Au2ScIr (space group Fm-3m) | ML-GGA-PBEsol | Young's modulus E: 95 GPa
KAl$_4$Sc$_{16}$Pb$_4$Te$_{16}$ (space group P2/m) | ML-r2SCAN+rVV10 | Young's modulus E: 62 GPa
BaAlCoO$_4$ (space group Cm) | ML-r2SCAN+U | Young's modulus E: 64 GPa
LaSc2Hf (space group Pnma) | ML-r²SCAN | Young's modulus E: 73 GPa